ML-r2SCAN predicts that Ca2Ga13CuS22 (Pbam, #55) has a predicted energy band gap of 1.54 eV.

ML-r2SCAN+rVV10 gives Cs2PdSe16 (P-4b2, #117) a predicted energy band gap of 1.03 eV.

ML-r2SCANh gives In32BP31 (P-43m, #215) a predicted energy band gap of 0.56 eV.

ML-TASK gives In3PTe2S (Pmn21, #31) a predicted energy band gap of 1.29 eV.

ML-r2SCAN predicts that Mg5Cu4Ag (P4/mmm, #123) has a predicted energy band gap of 0.00 eV.

ML-r2SCAN predicts that TiGe4PdO12 (P-1) has a predicted energy band gap of 1.48 eV.

ML-r2SCAN gives Ac2Co3 (P3, #143) a predicted energy band gap of 0.00 eV.

ML-r2SCAN predicts that YHf2Si2 (I4/mmm, #139) has a predicted energy band gap of 0.00 eV.

ML-r2SCAN predicts that VOSe (P3m1) has a predicted energy band gap of 0.00 eV.

ML-r2SCAN+U gives CuGaF6 (R-3) a predicted energy band gap of 2.34 eV.

ML-r2SCAN predicts that Ca2CrAu2Zn (Ibam, #72) has a predicted energy band gap of 0.00 eV.

ML-r2SCAN gives LaY2In3 (P4/mmm, #123) a predicted energy band gap of 0.00 eV.

ML-r2SCAN predicts that elpasolite-type (NH4)2NaInF6 has a predicted energy band gap of 6.33 eV.

ML-r2SCAN+rVV10 gives CsKRbSeI (Cmc21, #36) a predicted energy band gap of 2.18 eV.

ML-PBEsol predicts that Ra3Fe4O9 (P-31c, #163) has a predicted energy band gap of 0.67 eV.

ML-r2SCAN gives Mg2Pt9Ga (P4/mmm, #123) a predicted energy band gap of 0.00 eV.